Pm-3m ScPd3(110) on R-3m BaTiF6(11-20) by ML-r2SCAN+rVV10 with HSE06 band edges (remark: this method failed a lab check) -> Schottky barrier to the conduction band 0.45 eV